# Output of a DFT surrogate for possibly hypothetical materials (not simulated directly)

Task: estimate the ML-RPBE result for a (-111) slab of VRuAl2O6 (#1).
Answer: adsorption energy of H by RPBE -0.67 eV

Q: What does ML-r2SCAN+rVV10 give for TlICl (#139)?
A: The hole mass is 1.21 m_e.

Q: What does ML-r2SCAN+rVV10 give for PdTe2/ML PtSe2?
A: The unrelaxed work of separation is 0.31 J/m².

Task: estimate the ML-r²SCAN result for a dilute Al solute in Zr (P63/mmc).
Answer: heat of solution from its element -0.83 eV

Task: estimate the ML-r2SCAN+rVV10 result for monolayer antimonene on Cu(100).
Answer: unrelaxed work of separation 1.25 J/m²

Q: What does ML-r2SCAN+rVV10 give for Sn4Se3S (Pm) (at 300 K)?
A: The isotopically pure lattice thermal conductivity is 1.72 W/(m K).

Q: What does ML-r2SCAN+rVV10 with HSE06 band edges give for Sc_Bi in BiHSe2O6 (#9) (in the growth that favours it most) (remark: further charges may be stable)?
A: The formation energy with Fermi level in mid gap is 0.83 eV.

Q: What does ML-r²SCAN give for the largely disordered BePt/ZrO2 interface (remark: a learned potential made the glass)?
A: The unrelaxed work of separation is 3.01 J/m².

Task: estimate the ML-r2SCAN+U result for a (210) slab of nickel germanate (Ni2GeO4) (#227) (from the bulk band edges).
Answer: ionization potential 6.77 eV

Task: estimate the ML-r2SCAN+rVV10 result for Ni3S2(10-11) on top of NaCl(100), lattice match 2 (remark: this method failed a lab check).
Answer: work of separation 0.37 J/m²

Task: estimate the ML-HSE06 with spin–orbit coupling result for the In0.625Ga0.375As0.8125P0.1875/In0.5Al0.5As interface on In0.6875Ga0.3125As(001) (remark: this method failed a lab check).
Answer: hole barrier from the first layer into the second 0.21 eV

Task: estimate the ML-r2SCAN+rVV10 result for amorphous Zr61Hf23Al9B7 oxide (remark: a learned potential made the glass).
Answer: density 6.14 g/cm³

Q: What does ML-r²SCAN give for the (011) surface of ZrV2Ru2 (Pm)?
A: The work function is 3.81 eV.

Task: estimate the ML-r2SCAN with HSE06's shift result for amorphous titanium niobium lanthanum oxide (Ti0.64Nb0.29La0.07O2.11) (remark: a learned potential made the glass; this method failed a lab check).
Answer: estimated Tauc gap 4.09 eV

Task: estimate the ML-r2SCAN with HSE06's shift result for amorphous scandium lead oxide (Sc0.53Pb0.47O1.265) (remark: a learned potential made the glass; this method failed a lab check).
Answer: estimated Tauc gap 3.04 eV

Q: What does ML-r²SCAN give for amorphous Ni63Si26B11 (remark: a learned potential made the glass)?
A: The formation energy is -0.33 eV/atom.